Properties predicted by machine learning

Calculations on an isolated Cu impurity in face-centered cubic palladium with ML-DFT-r2SCAN yield a solution enthalpy referenced to the pure solute element of -0.19 eV. With ML-DFT-r2SCAN, we obtain for intermetallic LaMnZn₄Ga₂ (space group R3̄m) a G-modulus of 40.1 GPa. Calculations on Li2SnO2 (space group C2/c) with ML-DFT-HSE06 yield an estimated energy band gap of 2.28 eV. Calculations on the a-SiO₂/Nb₃Re interface with ML-DFT-r2SCAN (remark: a learned potential made the glass; this method failed a lab check) yield a Φm,eff of 3.90 eV. Calculations on a Zr dopant on an Y site in barium silver yttrium selenide BaAgYSe₃ (space group P2₁/m) (in the growth that favours it most) with ML-r²SCAN+rVV10 with HSE06 band edges (remark: further charges may be stable) yield a formation energy ΔEf with the Fermi level at the center of the bandgap of 0.58 eV. With ML-DFT-HSE06, we obtain for the gadolinium cobalt tungsten oxide Gd₂Co₂W₂O₁₃ (space group Cmcm) an estimated energy band gap of 2.57 eV. Calculations on Sr₄TmO₁₀B₃ (space group Cm) with ML-DFT-HSE06 (remark: 4f levels left out) yield an estimated energy band gap of 5.81 eV. Calculations on a (130)-oriented Al₈Sc₃Th₃As₆C₂ surface (space group Cmmm) with ML-r²SCAN+rVV10 yield a specific surface energy of 1.14 J/m^2.